Q: What does an ML model of the study of adsorption in HSE06 (starting from r²SCAN's structures) give for a (100)-oriented surface of LiRu2O4 (Fd-3m)?
A: The ΔE_ads(CO) at the HSE06 level is -1.69 eV.

Q: What does ML-RPBE give for a (100)-oriented surface of Ti2N (dititanium nitride) (I4_1/amd)?
A: The ΔE_H (RPBE) is -0.77 eV.

Q: What does ML-DFT (r2SCAN) give for a (010)-oriented surface of As2Ni(BO3)3 (C2/c)?
A: The E_ads(H) from r2SCAN is 0.11 eV.

Task: estimate the ML-RPBE result for the (110) surface of SrNbCu6Sn6O5 (Cm).
Answer: ΔE_CH3* (RPBE) 0.59 eV

Q: What does ML-DFT (r2SCAN) give for a (210)-oriented surface of Sc3In (P4_2/n)?
A: The E_ads(F) from r2SCAN is -3.39 eV.

Task: estimate the ML model of the study of adsorption in HSE06+D4 (starting from r²SCAN's structures) result for the (101) surface of AlIr (P4/mmm).
Answer: HSE06-D4 adsorption energy of CO -2.20 eV

Task: estimate the ML model of the study of adsorption in HSE06+D4 (starting from r²SCAN's structures) result for a (110)-oriented surface of InLi2Sn (Fm-3m).
Answer: HSE06-D4 adsorption energy of CO -0.54 eV

Task: estimate the ML-RPBE result for a (10-10)-oriented surface of Ta4RhC3 (P6_3/mmc).
Answer: ΔE_H (RPBE) -0.62 eV

Q: What does ML-DFT (r2SCAN) give for a (110)-oriented surface of Cu3TiTe2Se2 (Cmm2)?
A: The E_ads(H) from r2SCAN is 0.17 eV.

Q: What does an ML model of the study of adsorption in HSE06+D4 (starting from r²SCAN+rVV10's structures) give for a (100)-oriented surface of Tm2Mn3V4 (P2_1/c)?
A: The S adsorption energy (HSE06+D4) is -3.68 eV.

Task: estimate the ML-RPBE result for a (100)-oriented surface of K2NH2 (C2).
Answer: ΔE_H (RPBE) -0.09 eV

Q: What does ML-DFT (r2SCAN) give for the (11-23) surface of TiCuSn (P63mc)?
A: The E_ads(O) from r2SCAN is -2.41 eV.

Q: What does ML-RPBE give for a (100)-oriented surface of ZnGa2SiN4 (I-42m)?
A: The ΔE_H (RPBE) is -1.33 eV.

Task: estimate the ML-RPBE result for the (01-18) surface of CeHfZr2N4 (R3m).
Answer: ΔE_OH* (RPBE) -1.74 eV

Task: estimate the ML model of the study of adsorption in HSE06 (starting from r²SCAN's structures) result for a (10-12)-oriented surface of CoPt2Te6 (P-31m).
Answer: S adsorption energy (HSE06) 0.27 eV

Q: What does ML-DFT (r2SCAN) give for a (210)-oriented surface of Mn5BePRh4 (Pnma)?
A: The r2SCAN Ead(CH3) is 0.19 eV.

Task: estimate the ML-RPBE result for the (100) surface of BaPd2 (Fd-3m).
Answer: ΔE_O (RPBE) -0.24 eV

Task: estimate the ML model of the study of adsorption in HSE06+D4 (starting from r²SCAN's structures) result for the (0001) surface of V2Be3Si (R-3m).
Answer: Cl adsorption energy (HSE06+D4) -2.43 eV

Task: estimate the ML-RPBE result for a (11-20)-oriented surface of Ti2CrW6 (P6_222).
Answer: ΔE_N (RPBE) -2.33 eV

Q: What does ML-RPBE give for a (11-22)-oriented surface of Sc3Au2Zn (P-3m1)?
A: The ΔE_N (RPBE) is -1.72 eV.

Task: estimate the ML-RPBE result for a (011)-oriented surface of Bi (elemental bismuth) (Pnnm).
Answer: ΔE_C (RPBE) 4.58 eV

Task: estimate the ML-RPBE result for the (110) surface of Pd17Y4Se4 (I4/m).
Answer: ΔE_OH* (RPBE) -0.37 eV

Q: What does ML-RPBE give for a (31-2)-oriented surface of Mg2FeHf3N6 (P2/m)?
A: The ΔE_C (RPBE) is 3.25 eV.

Task: estimate the ML-DFT (r2SCAN) result for a (102)-oriented surface of MgCdS2 (I-42d).
Answer: E_ads(C) from r2SCAN 4.70 eV

Q: What does ML-DFT (r2SCAN) give for a (-112)-oriented surface of Pd4AgAu2 (P1)?
A: The E_ads(H) from r2SCAN is -0.67 eV.

Task: estimate the ML-RPBE result for a (001)-oriented surface of VHf (P4/nmm).
Answer: ΔE_S (RPBE) -3.53 eV

Task: estimate the ML model of the study of adsorption in HSE06+D4 (starting from r²SCAN+rVV10's structures) result for a (113)-oriented surface of TaAu15Cu4 (P4/mmm).
Answer: H adsorption energy (HSE06+D4) -0.47 eV

Q: What does ML-DFT (r2SCAN) give for a (213)-oriented surface of Zr2ZnIn3 (I-4m2)?
A: The E_ads(H) from r2SCAN is -0.70 eV.

Task: estimate the ML-DFT (r2SCAN) result for a (111)-oriented surface of AuIr3 (Pm-3m).
Answer: E_ads(H) from r2SCAN -0.53 eV

Q: What does ML-DFT (r2SCAN) give for a (110)-oriented surface of CeTi2Cu2Al (Cmmm)?
A: The E_ads(H) from r2SCAN is -0.98 eV.

Task: estimate the ML-RPBE result for a (110)-oriented surface of Li3GaNi4Ru2 (Fm-3m).
Answer: ΔE_N (RPBE) -1.01 eV

Task: estimate the ML-RPBE result for the (110) surface of UGeTe (I4/mmm).
Answer: ΔE_H (RPBE) 0.10 eV